Calculated results with some random noise added

Al2O3 (C2/m), Hf migration by the interstitial mechanism, θ-phase, charge +2 / approximate r2SCAN meta-GGA (remark: r2SCAN's barrier changed by +0.30 eV from the smaller supercell to the larger, so it may not be converged in the cell's size) / E_mig along [0 1 0] 2.49 eV
HfO2 (Pca21), Mg on Hf's site next to Zr on Hf's site / approximate HSE06 hybrid DFT (remark: the host may rearrange around Mg_Hf(0)) / Eb for (Mg(Hf)–Zr(Hf))^× formed from Mg(Hf)^× + Zr(Hf)^× (positive means attraction) 0.6 eV
AlN (P63mc, hexagonal), vacancy-assisted diffusion of substitutional Zr on Al sites, wurtzite, charge state -2 / approximate HSE06 hybrid DFT / three-dimensional migration energy 2.69 eV
GaN (P63mc, hexagonal), Sn interstitial migration, wurtzite, charge state +4 / approximate r2SCAN meta-GGA (remark: In r2SCAN a form with the displaced host atom further from the guest, or the host further rearranged, lies up to 0.5 eV below the lowest compact form) / migration energy in the (0 0 1) plane 2.22 eV
4H-SiC (P63mc, hexagonal), H(i)–S(C) / approximate HSE06 hybrid DFT / Eb for (S(C)–H(i))^• formed from S(C)^•• + H(i)′ (positive means attraction) 1.5 eV
monoclinic ZrO2 (P21/c), Al on Zr's site next to Hf on Zr's site / approximate HSE06 hybrid DFT (remark: the host may rearrange around Al_Zr–Hf_Zr(+1); the host may rearrange around Al_Zr(+1)) / Eb for (Al(Zr)–Hf(Zr))^• formed from Al(Zr)^• + Hf(Zr)^× (positive means attraction) -0.27 eV
beta-Ga2O3, In(Ga)–C(O) / approximate HSE06 hybrid DFT / Eb for (C(O)–In(Ga))^••• formed from C(O)^••• + In(Ga)^× (positive means attraction) 0.07 eV
cubic InP (F-43m, cubic), Va(P)–Si(In) / approximate HSE06 hybrid DFT / donor level (0/+1) above Ev 0.44 eV
ordered Hf0.5Zr0.5O2 (Pc, monoclinic), La(Hf)–La(Hf), an ordered alloy / approximate HSE06 hybrid DFT (remark: the host may rearrange around La_Hf–La_Hf(0); La_Hf–La_Hf(-2) can rearrange into a lower defect; La_Hf–La_Hf can rearrange into a lower defect) / transition level (-2/0) above Ev 1.2 eV
cubic Sc2O3 (Ia-3, cubic), Va(Sc)–N(O) / approximate HSE06 hybrid DFT / Eb for (N(O)–Va(Sc))^× formed from N(O)^× + Va(Sc)^× (positive means attraction) 4.68 eV
Si3N4 (P63/m, hexagonal), Sn interstitial migration, β-phase, charge state 0 / approximate HSE06 hybrid DFT / E_mig along [0 0 1] 0.44 eV
c-Si, Zn(Si)–Ge(Si) / approximate HSE06 hybrid DFT / Eb for EF at the VBM (positive means attraction) 0.22 eV